Surrogate-model predictions

formula; method; remark; work of separation [J/m^2]
TiSi2(111) (Fddd) deposited on CuBS2(110); ML-estimated r2SCAN+rVV10; this method failed a lab check: work of separation; 0.91